Estimates for ideal, clean interfaces

hexagonal WN(10-10)/tetragonal Ca4As2O(001) | ML-estimated r2SCAN+rVV10 (remark: this method failed a lab check: work of separation) | work of separation 0.91 J m-2
P4/mmm CuAu(110) on P4/nmm SrTiN2(001) | ML-estimated r2SCAN+rVV10 (remark: this method failed a lab check: work of separation) | work of separation 1.11 J m-2
NaTl-type LiGa(110)/WC-type MoP(10-11) | ML-estimated r2SCAN+rVV10 | work of separation 2.38 J m-2
marcasite-type CuSe2(010)/monoclinic ScNbO4(110) | ML-estimated r2SCAN+rVV10 (remark: this method failed a lab check: work of separation) | work of separation 0.5 J m-2
Im-3m Nb(100) on Cmc21 Ca3Ti2O7(100) | ML-estimated r2SCAN+rVV10 (remark: this method failed a lab check: work of separation) | work of separation 1.88 J m-2
tetragonal LiOH(001)/chalcopyrite MgGeP2(001) | ML-estimated r2SCAN+rVV10 | work of separation 0.19 J m-2
hexagonal Zn(0001)/NaCl-type LaBi(100) | ML-estimated r2SCAN+rVV10 | work of separation 1.09 J m-2
CoAl(110)–TiAl-terminated Ti3AlC(111) interface | ML-estimated r2SCAN+rVV10 (remark: this method has passed no lab check, and failed one on pairs that react) | work of separation 4.22 J m-2